MgBO2F (space group Pbca) by ML-r2SCAN meta-GGA => formation energy -3.06 eV/atom
NaMg2RuH7 (space group P6_3/mmc) by ML-r2SCAN meta-GGA => bulk modulus 51.7 GPa
Rh2Ge on AlGaN2(10-10) by ML-r2SCAN with HSE06 band edges (remark: this method failed a lab check) => electron barrier 2.13 eV
melt-quenched amorphous SiAlOxNy (Si:Al = 70:30, O:N = 83:17) by an ML model of a learned potential => density 2.53 g/cm³
SrPd4Sn6 (space group P-6m2) by ML-r2SCAN meta-GGA => plasma frequency 4.34 eV
amorphous Si62Mg23Y9Sc6 oxide by ML-r2SCAN meta-GGA (remark: a learned potential made the glass) => formation energy -3.04 eV/atom
RuO2(110)/1L-WSi2N4 contact by ML-r2SCAN+rVV10 => unrelaxed work of separation 0.41 J/m²
Zr2SiGa2 (space group C2/m) by ML-r2SCAN meta-GGA => shear modulus 77 GPa
melt-quenched amorphous Si0.54La0.39Al0.07O1.77 by ML-r2SCAN with HSE06's shift (remark: a learned potential made the glass; this method failed a lab check) => predicted Tauc gap 6.44 eV
amorphous In61Al25Mg14 oxide by ML-r2SCAN meta-GGA (remark: a learned potential made the glass) => static dielectric constant 13.5
BaSr3SeS3 (space group Pmna) by ML-r2SCAN and r2SCAN+rVV10 => electronic permittivity 4.45
Ce5Na4Pt2C4I5 (space group C2/m) by ML-r2SCAN+rVV10 => bulk modulus 33.8 GPa
Mg2Ta2FeCoIr2 (space group P-4m2) by ML-r2SCAN meta-GGA => plasma frequency 3.23 eV
NaAuPb2 (space group C2/m) by ML-r2SCAN meta-GGA (remark: without LO-TO splitting) => highest zone-center phonon 144 cm-1
AlAs1−xSbx (x = 0.6875)/InxAl1−xSb (x = 0.625), strained to AlSb (001) by ML-HSE06 + spin-orbit coupling (remark: this method failed a lab check) => electron barrier from the first layer into the second 0.06 eV
Al4SiSb2Te(100) (space group I-42m) by ML-r2SCAN+rVV10 => ionization potential 5.03 eV
Li7AlNb2O10 (space group P1) by ML-r2SCAN meta-GGA => hole mass 4.4 m_e
As2S3 (space group Ia-3), (321) surface by ML-r2SCAN+rVV10 => surface energy 0.25 J/m2
melt-quenched amorphous As21Ge21Se58 by ML-r2SCAN with HSE06's shift (remark: a learned potential made the glass; this method failed a lab check) => predicted Tauc gap 1.54 eV
BL Y2CuSe4 by ML-r2SCAN+rVV10 (remark: this method failed a lab check) => work of separation 0.332 J/m²
WAl–HfSiO4 interface by ML-r2SCAN meta-GGA (remark: a learned potential made the glass; this method failed a lab check) => effective work function 4.02 eV
La3Y2Ge5 (space group C2), (001) surface by ML-r2SCAN meta-GGA => work function 2.69 eV
ZrTaC4(151) (space group P2/m) by ML-r2SCAN+rVV10 => work function 3.71 eV
Sr2Pb(100) (space group Fm-3m) by ML-r2SCAN meta-GGA => ionization potential 2.60 eV